Rough figures, taken from calculations and perturbed at random.

This section concerns a carbon–hydrogen defect pair (C_As–H_i) in zinc-blende gallium arsenide (F-43m), whose binding energy (positive if they attract) (Fermi level at mid-gap) in approximate HSE is 1.33 eV.
If you need the binding energy (positive if they attract) (Fermi level at the conduction band's bottom) for a calcium–yttrium defect pair (Ca_Al–Y_Al) in wurtzite aluminum nitride (P63mc), approximate HSE gives -0.30 eV.
The binding energy (positive if they attract) (Be_Ga(0) + Ge_Ga(+1) → Be_Ga–Ge_Ga(+1)) for a beryllium–germanium defect pair (Be_Ga–Ge_Ga) in monoclinic gallium oxide, according to approximate PBE0, is 0.26 eV.
This section concerns a vacancy–vacancy defect pair (V_O–V_O) in Cu2O (cuprous oxide) (Pn-3m), whose binding energy (positive if they attract) (Fermi level at the valence band's top) in approximate HSE is 0.01 eV.
For reference, the approximate r²SCAN binding energy (positive if they attract) (N_Te(-1) + N_Te(-1) → N_Te–N_Te(-2)) for a nitrogen–nitrogen defect pair (N_Te–N_Te) in cubic zinc telluride is -0.54 eV.
Based on approximate HSE, the binding energy (positive if they attract) (Nb_W(-1) + O_S(0) → Nb_W–O_S(-1)) for Nb on W's site next to O on S's site in 2H-WS2 (P63/mmc) is estimated at about 0.13 eV.
Turning to a silicon–oxygen defect pair (Si_Hf–O_i) in ferroelectric orthorhombic hafnium oxide (remark: the host may rearrange around O_i(+2)), the approximate r²SCAN binding energy (positive if they attract) (Si_Hf(0) + O_i(+2) → Si_Hf–O_i(+2)) amounts to about 1.25 eV.
For a niobium–yttrium defect pair (Nb_Zr–Y_Zr) in monoclinic zirconia (P21/c), approximate HSE gives the binding energy (positive if they attract) (Nb_Zr(-1) + Y_Zr(-1) → Nb_Zr–Y_Zr(-2)) as 0.0 eV.
Turning to a nitrogen–vacancy defect pair (N_O–V_O) in rhombohedral perovskite lanthanum aluminate, the approximate r²SCAN binding energy (positive if they attract) (N_O(+1) + v_O(+2) → N_O–v_O(+3)) amounts to 0.21 eV.
System: a cadmium–gallium defect pair (Cd_Ga–Ga_i) in alpha-gallium nitride; functional: approximate r²SCAN; binding energy (positive if they attract) (Cd_Ga(-1) + Ga_i(+1) → Cd_Ga–Ga_i(0)): about 0.89 eV.
The table lists the approximate r²SCAN binding energy (positive if they attract) (Lu_Hf(-1) + Sr_Hf(-2) → Lu_Hf–Sr_Hf(-3)) for a lutetium–strontium defect pair (Lu_Hf–Sr_Hf) in baddeleyite-type hafnium oxide as -0.3 eV.
For a system consisting of a boron–germanium defect pair (B_Si–Ge_Si) in β-silicon nitride (remark: some electrons of B_Si–Ge_Si(-3) may be the host's own), the approximate r²SCAN binding energy (positive if they attract) (B_Si(-1) + Ge_Si(-2) → B_Si–Ge_Si(-3)) is -0.80 eV.
Going by approximate PBE0, the binding energy (positive if they attract) (Al_Ga(0) + v_Ga(-1) → Al_Ga–v_Ga(-1)) for an aluminum–vacancy defect pair (Al_Ga–V_Ga) in monoclinic gallium oxide (remark: Al_Ga–v_Ga can rearrange into a lower defect; v_Ga can rearrange into a lower defect) should be about 0.0 eV.
Approximate HSE predicts the binding energy (positive if they attract) (Fermi level at the host's own trapped hole's level) for Nb on Ti's site next to Sc on Ti's site in tetragonal SrTiO3 (I4/mcm) (remark: sensitive to the host's soft mode; the perfect host can distort, which the reference lacks) to be about -0.21 eV.
Approximate HSE predicts the binding energy (positive if they attract) (Fermi level at the host's own trapped electron's level) for Mg on Ti's site next to a vacancy of O in rutile TiO2 (P42/mnm) (remark: sensitive to the host's soft mode) to be 0.04 eV.
For a magnesium–zirconium defect pair (Mg_Hf–Zr_Hf) in polar orthorhombic hafnium oxide (Pca21) (remark: the host may rearrange around Mg_Hf(0)), the approximate r²SCAN binding energy (positive if they attract) (Mg_Hf(0) + Zr_Hf(0) → Mg_Hf–Zr_Hf(0)) is 0.8 eV.
Based on approximate r²SCAN, the binding energy (positive if they attract) (Si_Ga(+1) + v_Ga(-1) → Si_Ga–v_Ga(0)) for a silicon–vacancy defect pair (Si_Ga–V_Ga) in zinc-blende gallium arsenide (remark: v_Ga can rearrange into a lower defect) is estimated at about 0.7 eV.
The approximate HSE value of the binding energy (positive if they attract) (Si_Al(-1) + Y_Al(0) → Si_Al–Y_Al(-1)) for Si on Al's site next to Y on Al's site in α-Al2O3 (R-3c) is 0.73 eV.
